# ML estimates for real and hypothetical materials (not simulated directly)

SrCa₂In₂F₁₂ (strontium calcium indium fluoride) (P2₁2₁2₁)
functional: ML-r²SCAN+rVV10, without spin-orbit coupling, over all directions
mean electron mass: 0.65 m_e

H₄C₃BrN₂O₄ (P2₁/c)
functional: ML-r²SCAN+rVV10
mean electron mass: 6.2 m_e